Estimated by a model fitted to DFT

When the 1NN complex of interstitial Co with substitutional As on the Al site in alpha-Al2O3 is calculated with ML-estimated HSE06 (remark: shallow levels aren't counted), the CBM-referenced depth of ε(+2/+1) is 4.81 eV. When an interstitial vanadium atom adjacent to a Zr-for-Ga substitution in GaAs is calculated with surrogate HSE06 (remark: shallow levels aren't counted), the triple donor level (3+/2+) below Ec is 1.27 eV. When a complex of substitutional Sn on the Hf sublattice and a N_i interstitial in monoclinic HfO2 is calculated with surrogate HSE06 (remark: shallow levels aren't counted), the E_C − ε(-3/-5) is 0.57 eV. When the first-neighbour pair formed by a single Be atom replacing Zn and Sr substituting for Ga in crystalline InGaZnO4, with Ga and Zn ordered in rows is calculated with estimated HSE06 (remark: shallow levels aren't counted), the charge transition level (0/-1) below the conduction band minimum is 1.99 eV. We ran surrogate HSE06 on an aluminum atom at an interstitial site beside lithium replacing an aluminum atom in wurtzite AlN (space group P63mc) (remark: shallow levels aren't counted) and found that its energy of the +1/0 transition below the conduction band bottom is 0.9 eV. We ran estimated HSE06 on Re on Mo's site next to Ti on Mo's site in bulk 2H-MoS2 (remark: shallow levels aren't counted) and found that its 0/-1 level below the conduction band minimum is 1.23 eV. We ran ML-HSE06 on S on O's site next to interstitial Cr in hexagonal GeO2 (remark: shallow levels aren't counted) and found that its transition level below conduction band (+1/0) is 1.44 eV. We ran ML-estimated HSE06 on an extra Co atom between lattice sites paired with the C-on-Zr substitution at nearest-neighbour distance in HfZrO4 (space group Pc) (an ordered alloy) (remark: shallow levels aren't counted) and found that its E_C − ε(+3/+2) is 3.78 eV. When a nearest-neighbor pair of a Mn_i interstitial and a Be_i interstitial in diamond cubic Si is calculated with ML-estimated HSE06 (remark: shallow levels aren't counted), the energy of the +2/+1 transition below the conduction band bottom is 1.01 eV. We ran ML-predicted HSE06 on As on Hf's site next to N on O's site in zircon-type HfSiO4 (remark: shallow levels aren't counted) and found that its +2/+1 transition level relative to the CBM (downward) is 5.95 eV. When a Cr atom occupying a Si site next to a Co interstitial in 3C-SiC is calculated with ML-predicted HSE06 (remark: shallow levels aren't counted), the +2/+1 thermodynamic level below the CBM is 1.44 eV. When one Mg atom in place of a host Ti atom immediately neighbouring the Na-on-Ti substitution in rutile TiO2 is calculated with estimated HSE06 (remark: shallow levels aren't counted), the transition level below conduction band (-3/-5) is 2.31 eV. We ran ML-predicted HSE06 on a C atom occupying a Ti site paired with interstitial Co in antiferrodistortive SrTiO3 (remark: shallow levels aren't counted) and found that its ε(+4/+3) measured down from the conduction band edge is 3.02 eV. When a single C atom replacing O immediately neighbouring Ga at a site normally held by Mg in rock-salt MgO is calculated with surrogate HSE06 (remark: shallow levels aren't counted), the transition level below conduction band (+3/+1) is 4.74 eV. When the I_N substitutional defect and O occupying one N site side by side in bulk hexagonal BN is calculated with ML-estimated HSE06 (remark: shallow levels aren't counted), the ε(+1/0) measured down from the conduction band edge is 0.99 eV. When the 1NN complex of the F vacancy with Mo substituting for Ca in fluorite CaF2 is calculated with ML-estimated HSE06 (remark: shallow levels aren't counted), the E_C − ε(-2/-3) is 0.01 eV. We ran surrogate HSE06 on a nearest-neighbor pair of a zinc atom occupying a copper site and substitutional tungsten on the copper sublattice in cuprite (Cu2O) (remark: shallow levels aren't counted) and found that its energy of the +2/+1 transition below the conduction band bottom is 1.09 eV. When S on P's site next to W on Ga's site in zinc-blende GaP is calculated with ML-predicted HSE06 (remark: shallow levels aren't counted), the transition level below conduction band (+1/0) is 0.88 eV. When Sc replacing a C atom next to a Ni atom at an interstitial site in diamond is calculated with estimated HSE06 (remark: shallow levels aren't counted), the ε(+2/+1) measured down from the conduction band edge is 5.24 eV. We ran ML-estimated HSE06 on I on N's site next to Nb on Ga's site in wurtzite GaN (remark: shallow levels aren't counted) and found that its transition level below conduction band (+3/+2) is 1.83 eV.